| crystal | symmetry | case | method | remark | defect formation energy with E_F halfway between the VBM and CBM [eV] |
|---|---|---|---|---|---|
| FeVO8Se2 | P21/c | substitutional manganese impurity at the iron site, growth conditions most conducive to defect formation | ML-r2SCAN with HSE06 band edges | further charges may be stable | 0.60 |